Properties predicted by machine learning (not calculations):

Compound, Space group, Method, Result
Li4TiTe4, I-42m, ML-r2SCAN and r2SCAN+rVV10, α_e 37.0 Å³ per formula unit
Sr2Y2O5, C2/m, ML-r2SCAN, average phonon frequency 276 1/cm
Sr2P3, P21/c, ML-r2SCAN with spin–orbit coupling, valence-band spin-splitting energy 0.00 meV
ZnCuSi, P63/mmc, ML-PBEsol, atomic volume 13.8 Å^3/atom
Cs2CdI3Br, Immm, ML-r2SCAN+rVV10, estimated E_g (direct) 2.51 eV
RaYSb2SF13, P3m1, ML-r2SCAN+rVV10 and r2SCAN, square of the largest thickness-shear coupling factor k 3.1 %
Ac2SnCl2, P-3m1, ML-r2SCAN+rVV10, ab-plane hole mass 1.01 mₑ
YBe2Ni12Mo4Pt5, C2/m, ML-r2SCAN, r.m.s. Fermi speed 2.01 ×10⁵ m/s
"AlGaSb (12.5% Al)/AlSb heterostructure, coherently strained to (001)-oriented In0.6875Ga0.3125Sb", -, ML-HSE06 with spin–orbit coupling, estimated band gap E_g of AlSb 1.07 eV
Sc2Cu5Sb2, P1, ML-r2SCAN, magnetic moment 0.000 μ_B/atom
anti-Th3P4-type Gd4Sb3, -, ML-r2SCAN, electronic DOS g(E_F) 0.501 per eV per atom
CaCuRh, Fmm2, ML-r2SCAN, solar absorptance α_s (opaque) 42.2 %